Machine-learning estimates for materials that may not exist (not first-principles results):

Calculations on tetragonal strontium hydride bromide (SrHBr) in P4/nmm, tetragonal with ML-GW (G0W0@r2SCAN) yield an estimated band gap of 6.0 eV.
Calculations on orthorhombic intermetallic SrPdIn in Pnma, orthorhombic with ML-HSE06 yield an estimated band gap of 0.0 eV.
With ML-HSE06, we obtain for triclinic SmHg₆P₁₆Se in P1, triclinic (remark: 4f levels left out) an estimated band gap of 0.0 eV.
Calculations on triclinic W₃Sb₂O₁₄ in P-1, triclinic with ML-HSE06 yield an estimated band gap of 3.4 eV.
Calculations on orthorhombic strontium lithium silver fluoride SrLi₄Ag₂F₈ in Fmm2, orthorhombic with ML-GW (G0W0@r2SCAN) yield an estimated band gap of 5.7 eV.
Calculations on hexagonal intermetallic Sc₄Mg₃Ag₃ in P6₃/mmc, hexagonal with ML-HSE06 yield an estimated band gap of 0.0 eV.
With ML-DD-r2SCANH with spin-orbit coupling, we obtain for Rb4Li4CrMo3O16 in P21 an estimated band gap of 6.9 eV.
With ML-HSE06, we obtain for monoclinic BaLa₂Si₃O₁₀ in P2₁/m, monoclinic an estimated band gap of 6.8 eV.